# ML estimates for real and hypothetical materials

ML-r²SCAN gives Pb3Ho2Sn3Se12 in Pmc21 an effective electron mass in the c direction of 0.3 m0.

ML-r²SCAN gives AcBiTe4O7 in #146 an effective electron mass in the c direction of 1.4 m0.

ML-r²SCAN gives Fr3YO4 in #139 an effective electron mass in the c direction of 1.2 m0.

ML-r²SCAN gives Na2TaAsN4 in #82 an effective electron mass in the c direction of 0.8 m0.

ML-r2SCAN+rVV10 predicts that TlH2SBr in #176 has an effective electron mass in the c direction of 0.4 m0.

ML-r²SCAN gives Y2CuO2F in #166 an effective electron mass in the c direction of 2.0 m0.

ML-r2SCAN+U gives Al3CoO6 in #36 an effective electron mass in the c direction of 23 m0.

ML-r²SCAN predicts that gallium(III) sulfide in #167 has an effective electron mass in the c direction of 0.22 m0.

ML-r²SCAN predicts that KPdBiO4 in #107 has an effective electron mass in the c direction of 3 m0.

ML-r²SCAN gives BaPr2Ti3O10 in #63 an effective electron mass in the c direction of 1.2 m0.

ML-r2SCAN+rVV10 gives Rb2Na2OCl2 in #139 an effective electron mass in the c direction of 0.4 m0.

ML-r²SCAN gives Si3In2NpO9 in #164 an effective electron mass in the c direction of 8 m0.